Ni2MgO4 in I41/amd, (001) surface by ML-r²SCAN => ionization potential 5.22 eV